## I41/a HfGeO4(112) on Pnma SnS(100)
ML-r2SCAN+rVV10 with HSE06 band edges results
valence band discontinuity ΔE_v (positive if higher in HfGeO4): -3.27 eV

## tetragonal SrAu2O4(110)/orthorhombic AgCuS(001) heterojunction
ML-r2SCAN+rVV10 with HSE06 band edges results
valence band discontinuity ΔE_v (positive if higher in SrAu2O4): -1.39 eV

## cubic KBr(100)/cubic Ge(111) heterojunction
ML-r2SCAN+rVV10 with HSE06 band edges results
valence band discontinuity ΔE_v (positive if higher in KBr): -3.25 eV

## orthorhombic Sr3GeO(100)/tetragonal ZrO2(101) heterojunction, fit 2
ML-r2SCAN+rVV10 with HSE06 band edges results
valence band discontinuity ΔE_v (positive if higher in Sr3GeO): 5.35 eV